ML-r²SCAN+rVV10 predicts that rhombohedral BaGeF6(11-20) with a cubic RuGe(110) overlayer (remark: this method failed a lab check) has a work of separation W_sep of 0.28 J/m².

ML-r²SCAN+rVV10 predicts that ordered Sn0.5Ge0.5Cl2 in C2/m has a formation enthalpy of -1.02 eV/atom.